LuSc2Ga3S6 (#12) by ML-r²SCAN and r²SCAN+rVV10 => static dielectric constant 38
Ga4B6O15 (#146) by ML-DFT-r2SCAN => static dielectric constant 6.3
C6H10CoO6 (#15) by ML-r²SCAN+U+rVV10 => static dielectric constant 4.1
La4Hf3O12 (#2) by ML-DFT-r2SCAN => static dielectric constant 20
BeAlAsTe (#31) by ML-DFT-r2SCAN => static dielectric constant 10
Ti2VP3O14 (#148) by ML-r²SCAN+U and HSE06 => static dielectric constant 22
magnesium stannide (Mg2Sn) (#225) by ML-DFT-r2SCAN => static dielectric constant 22
AgCrSeS4 (#8) by ML-r²SCAN and PBEsol+U => static dielectric constant 17